Machine-learning estimates, not calculations

ML-r2SCAN gives diffusing As interstitials with charge -1 in C (diamond-cubic) a migration barrier of 4.01 eV.
estimated HSE06 predicts that Si-site N with an adjacent Si vacancy in charge state -1 in SiC (3C) has a migration energy of 6.57 eV.
ML-r2SCAN gives the -1 state of vacancy-assisted P on O sites (with V_O) in bixbyite In2O3 a rate-limiting migration barrier of 2.72 eV.
estimated HSE06 predicts that the Cr interstitial in the +3 charge state in HfZrO4 (space group Pc) (ordered ferroelectric) has a migration barrier of 2.7 eV.
ML-r2SCAN predicts that Ar_i^0 in InGaZnO4 (space group P2/m) (ordered crystalline) has a diffusion barrier of 1.07 eV.
ML-estimated r2SCAN gives the Lu interstitial with charge +3 in Ge (space group Fd-3m) (diamond-cubic) a migration barrier of 1.53 eV.
surrogate r2SCAN gives diffusing Br interstitials in charge state -1 in GaP (space group F-43m) (zinc-blende) a migration barrier of 0.89 eV.
surrogate HSE06 gives Cl hopping via vacancies in AlAs (space group F-43m) (zinc-blende, on As's site, paired with a vacancy of As, charge +3) a migration enthalpy of 2.44 eV.